## β-Ga1.75In0.25O3/β-Ga0.75Al1.25O3, (001) orientation, at the in-plane lattice constant of β-AlGaO3
an ML model of a dielectric-dependent hybrid + SOC results
remark: this method failed a lab check
CBO (β-Al1.25Ga0.75O3 relative to β-In0.25Ga1.75O3): 1.4 eV